Output of a DFT surrogate for possibly hypothetical materials:

compound  space group  method  onset of direct absorption at 10 per μm [eV]
orthorhombic BeTe2Zn  Pmc21, orthorhombic  ML-r2SCAN+rVV10 shifted to the HSE06 gap  3.69
Y2GaScS6  C2/c  ML-r2SCAN shifted to the HSE06 gap  3.39
trigonal I8NaRbTl2  P-3, trigonal  ML-r2SCAN+U+rVV10 shifted to the HSE06 gap  2.55
orthorhombic K5Pb2Sb3Sn  Pnma, orthorhombic  ML-r2SCAN+rVV10 shifted to the HSE06 gap  1.59
triclinic C13H21BrMgO  P-1, triclinic  ML-r2SCAN+rVV10 shifted to the HSE06 gap  5.56
Sr2LaGaSe5  P-1  ML-r2SCAN+rVV10 shifted to the HSE06 gap  3.51
monoclinic AlGeMgO5  C2/c, monoclinic  ML-r2SCAN shifted to the HSE06 gap  4.32
monoclinic CaGd4Mn2O11  Cc, monoclinic  ML-r2SCAN+U shifted to the HSE06 gap  3.82
cubic Cl6TiTl2  Fm-3m, cubic  ML-r2SCAN+rVV10 shifted to the HSE06 gap  3.47
TlInRh2Br12  R-3  ML-r2SCAN+rVV10 shifted to the HSE06 gap  2.35
orthorhombic Ir2NbSb2Y  Pmn21, orthorhombic  ML-r2SCAN shifted to the HSE06 gap  2.12
orthorhombic F4PbZn  Pnma, orthorhombic  ML-r2SCAN shifted to the HSE06 gap + spin-orbit coupling  5.93
monoclinic BrO7PPb2  P21/c, monoclinic  ML-r2SCAN shifted to the HSE06 gap  4.67
BaTiGaSnO6  F222  ML-r2SCAN shifted to the HSE06 gap  2.42
monoclinic Ge7O24RaTm6  P21/m, monoclinic  ML-r2SCAN shifted to the HSE06 gap  6.64
brownmillerite Mn2O5Sr2  Ima2, orthorhombic  ML-r2SCAN+U shifted to the HSE06 gap  2.66
orthorhombic CuMg2Se5U  Cmc21, orthorhombic  ML-r2SCAN shifted to the HSE06 gap  1.56
monoclinic Cl5FK6  C2/m, monoclinic  ML-r2SCAN+rVV10 shifted to the HSE06 gap  7.46
monoclinic TiH16C7N2O6  P21/c, monoclinic  ML-r2SCAN+rVV10 shifted to the HSE06 gap  5.13
monoclinic Al4Ca4S5Se8Y2  C2/c, monoclinic  ML-r2SCAN+rVV10 shifted to the HSE06 gap  4.07
tetragonal F11Fe2MoSr2  P4/m, tetragonal  ML-r2SCAN+U shifted to the HSE06 gap  5.58
Cs6PS5I  P21  ML-r2SCAN shifted to the HSE06 gap  4.22
orthorhombic Ag2GeMgS4  Pmn21, orthorhombic  ML-r2SCAN shifted to the HSE06 gap  3.42
La2ZnTeO6  Pnma  ML-r2SCAN+U shifted to the HSE06 gap  3.98
orthorhombic Ba6Sc3Se15Te6Y7  Cmc21, orthorhombic  ML-r2SCAN+rVV10 shifted to the HSE06 gap  2.88
orthorhombic BiCuSe2  Pnma, orthorhombic  ML-r2SCAN shifted to the HSE06 gap  1.68
MgMnTe2  I-42d  ML-r2SCAN+rVV10 shifted to the HSE06 gap  3.60
monoclinic Cl3O10Se2Y5  C2/m, monoclinic  ML-r2SCAN shifted to the HSE06 gap  6.01
GaAlIrO6  P-31c  ML-r2SCAN shifted to the HSE06 gap  1.76
LaIrO3  Pnma  ML-r2SCAN shifted to the HSE06 gap  2.91
tetragonal CdSe5Zn4  I-4, tetragonal  ML-r2SCAN shifted to the HSE06 gap  3.50
tetragonal InK5Mo4O16  I41/a, tetragonal  ML-r2SCAN shifted to the HSE06 gap  5.68